Within ML-r²SCAN, Ca3BN3 in C2/m, monoclinic is found to have an E of 86 GPa. Within ML-r2SCAN+U, SrLa2Sc2O7 in I4/mmm, tetragonal is found to have an E of 194 GPa. Ga7Hf in Fm-3m, cubic was studied in ML-r²SCAN, where its E equals 36 GPa. Within ML-r²SCAN, BaSr7Ga32Au14F2 in Cmme, orthorhombic is found to have an E of 77 GPa.